# Surrogate-model predictions for real and hypothetical materials

ML-r2SCAN gives HfZrZn4 in F-43m a plasma frequency of 3.80 eV.
ML-r2SCAN gives AlGaNiFe in P2_1/c a plasma frequency of 2.55 eV.
ML-r2SCAN predicts that Au4Bi8Al5Y10 in P4/mmm has a plasma frequency of 2.55 eV.
ML-r2SCAN gives In2Ni2Ba in C2/m a plasma frequency of 3.76 eV.
ML-r2SCAN predicts that La7Si2Ag2Ge3 in I4/mcm has a plasma frequency of 1.44 eV.
ML-r2SCAN+rVV10 gives La6CuTe5 in C2/m a plasma frequency of 1.96 eV.
ML-r2SCAN predicts that In2Te in Fmmm has a plasma frequency of 4.38 eV.
ML-r2SCAN predicts that RhO5As in P4/mmm has a plasma frequency of 2.30 eV.
ML-r2SCAN gives Sc2Ni9In in R-3m a plasma frequency of 3.09 eV.
ML-r2SCAN, from the Fermi surface predicts that ZnPt2Rh in P4/mmm has a mean plasma frequency of 6.45 eV.
ML-r2SCAN+rVV10 gives InLa3Se2 in Immm a plasma frequency of 2.41 eV.
ML-r2SCAN gives Sn5FeLa in P4/mmm a plasma frequency of 3.14 eV.
ML-r2SCAN gives AlHoB4 in Cmmm a plasma frequency of 4.33 eV.
ML-r2SCAN gives Au3Sn9Sr2Ba in Ima2 a plasma frequency of 3.27 eV.
ML-r2SCAN predicts that ZnCa19 in P4/mmm has a plasma frequency of 3.63 eV.
ML-r2SCAN gives PdPt2Ge in Fmmm a plasma frequency of 1.91 eV.
ML-r2SCAN gives Ru5As4 in I4/m a plasma frequency of 3.23 eV.
ML-r2SCAN gives Cu6Zr24Y16Li4O5 in P4/nmm a plasma frequency of 2.15 eV.
ML-r2SCAN gives Ba2Zr2U2OF2 in I4/mmm a plasma frequency of 2.37 eV.
ML-r2SCAN predicts that Mo3Nb4Ti in Pmmm has a plasma frequency of 5.76 eV.
ML-r2SCAN gives In4Au3Cs in P4/mmm a plasma frequency of 5.39 eV.
ML-r2SCAN gives Sc6C2Se2N in C2/m a plasma frequency of 2.50 eV.
ML-r2SCAN gives RhNi3Fe2 in Cmmm a plasma frequency of 5.43 eV.
ML-r2SCAN gives Ti3N in P6_3/mcm a plasma frequency of 2.72 eV.
ML-r2SCAN gives Al6RuGe2 in P-62m a plasma frequency of 4.90 eV.
ML-r2SCAN gives CoNb4Ge in P4/mcc a plasma frequency of 2.42 eV.
ML-r2SCAN predicts that niobium iron antimonide in Pnma has a plasma frequency of 1.81 eV.
ML-r2SCAN predicts that Au3Pt2Ni5Ga6Ba3 in Pmma has a plasma frequency of 3.25 eV.
ML-r2SCAN gives InMo5Sc6 in Immm a plasma frequency of 3.25 eV.
ML-r2SCAN gives Mg3Au4Al7 in C2/m a plasma frequency of 5.28 eV.
ML-r2SCAN+rVV10 predicts that GaCoSr2Sb in P4/mmm has a plasma frequency of 2.58 eV.
ML-r2SCAN predicts that HfPtLa2 in P2_1/m has a plasma frequency of 2.80 eV.